These calculated values have been blurred a little, so none is exact

| crystal | space group | case | functional | remark | result |
|---|---|---|---|---|---|
| α-quartz SiO2 | - | complex of one F atom in an interstitial position and one Mg atom in place of a host Si atom at nearest-neighbour separation | approximate HSE06 | Mg_Si–F_i can rearrange into a lower defect; F_i can rearrange into a lower defect | complex binding energy, Mg_Si(-1) + F_i(-1) → Mg_Si–F_i(-2) 0.41 eV |
| HfZrO4 | Pc | first-neighbour pair formed by a single Ta atom replacing Hf and the Hf monovacancy, an ordered alloy | approximate HSE06 | the host may rearrange around Ta_Hf–v_Hf(0); v_Hf(0) can rearrange into a lower defect; the host may rearrange around v_Hf(0); v_Hf can rearrange into a lower defect | binding energy for all-neutral constituents 3.33 eV |
| silicon | - | extra F atom between lattice sites and Au on the Si sublattice on neighbouring sites | approximate HSE06 | - | binding energy of the -1 complex 1.2 eV |
| baddeleyite (ZrO2) | - | Sc on Zr's site next to Ti on Zr's site | approximate HSE06 | the host may rearrange around Sc_Zr–Ti_Zr(+2); the host may rearrange around Sc_Zr(+1); the host may rearrange around Ti_Zr(+2) | binding energy with the Fermi level at the host's own trapped hole's level 0.28 eV |
| wurtzite GaN | P63mc | nearest-neighbor pair of Cd on the Ga site and a Cd atom occupying a Ga site | approximate HSE06 | - | complex binding energy for total charge +1 0.05 eV |
| tetragonal rutile SnO2 | - | Ga at a Sn site paired with N on the O site | approximate HSE06 | - | binding energy (positive if they attract) (Ga_Sn(-1) + N_O(0) → Ga_Sn–N_O(-1)) 0.32 eV |
| hexagonal La2O3 | - | vacancy on the O sublattice paired with the F_O substitutional defect at nearest-neighbour distance | approximate HSE06 | - | binding energy for F_O(+1) + v_O(0) → F_O–v_O(+1) -0.26 eV |
| bixbyite In2O3 | - | Al occupying one In site directly beside Si on the In sublattice | approximate HSE06 | the host may rearrange around Al_In–Si_In(+3) | binding energy (positive if they attract) (Al_In(+1) + Si_In(+1) + h⁺ → Al_In–Si_In(+3)) 0.06 eV |
| monoclinic HfO2 | - | nearest-neighbor pair of a V_O vacancy and substitutional aluminum on the hafnium sublattice | approximate HSE06 | - | stabilization energy of the pair in Al_Hf(-1) + v_O(0) → Al_Hf–v_O(-1) 0.02 eV |
| 4H-SiC | - | one N atom in an interstitial position and O at a site normally held by C on neighbouring sites | approximate HSE06 | O_C–N_i(0) can rearrange into a lower defect; O_C–N_i can rearrange into a lower defect; N_i can rearrange into a lower defect | neutral complex dissociation energy 2.99 eV |
| theta-Al2O3 | - | Hf_Al-V_Al pair | approximate HSE06 | - | pair binding energy (Hf_Al(+1) + v_Al(-1) → Hf_Al–v_Al(0)) 0.69 eV |
| cubic GaAs | - | In-on-Ga substitution with Mg at a site normally held by Ga as its nearest neighbour | approximate HSE06 | - | pair binding energy for a Fermi level at the conduction band's bottom -0.32 eV |